Estimated by a model fitted to DFT

4H-silicon carbide, Niᵢ migration, q=+2 by surrogate DFT-HSE06 → migration barrier 2.38 eV
β-silicon nitride, complex of P at the Si position and I at the N position (P(Si)–I(N)) by surrogate DFT-HSE06 → binding energy (positive if they attract) (I_N(0) + P_Si(-2) → I_N–P_Si(-2)) 3.05 eV